At the ML-DFT (r2SCAN) level, Y6Sc6Ta3Ag13 (P4/mmm, tetragonal) shows an Im ε_inter at ħω = 0.75 eV of 48.7.
At the ML-r2SCAN+rVV10 level, Cs3HgPdS2Cl11 (I4/mcm, tetragonal) (at 300 K) shows a phonon frequency below which 50% of the heat is carried of 21.7 1/cm.
At the ML-DFT (r2SCAN) level, Hf3MgZr2Sb3Te6 (P4/nmm, tetragonal) shows a 11 component of the elastic stiffness tensor in Voigt notation of 140 GPa.
According to ML-DFT (r2SCAN), Sc4NiAl3 (P4/mmm, tetragonal) has a speed of sound (transverse waves) of 3.48 km s⁻¹.
According to ML-DFT (r2SCAN), a neutral missing zinc atom (v_Zn) in Zn12SiSn3 (I-42m, tetragonal) (Zn-rich) has a formation energy of the unrelaxed defect of 0.434 eV.
According to ML-DFT (r2SCAN), La2NiAg15Rh (P-31c) has a Re ε_r at 633 nm wavelength of -11.6.
According to ML-r2SCAN shifted to the HSE06 gap, YSc7Si6S24 (P21/c, monoclinic) has an absorption coefficient at 589 nm from direct transitions of 0.0 per μm.
At the ML-DFT (r2SCAN) level, Ba2Cu3AgAs4 (P-4m2) shows a reflectance at 450 nm of 38.1 %.